rhombohedral RhAlBa3O6 (#167); ML-r²SCAN; εs 14.1
Hg0.625Zn0.375S0.8125Te0.1875/Cd0.1875Zn0.8125Se, strained to InP (001); ML-HSE06+SOC (remark: this method failed a lab check); ΔEv (first layer relative to the second layer) 0.16 eV
film of Y2In on Si(111); ML-r²SCAN; specific interfacial energy -0.30 J m-2
hexagonal Zn15Pd (#187); ML-r²SCAN; shear modulus 48.7 GPa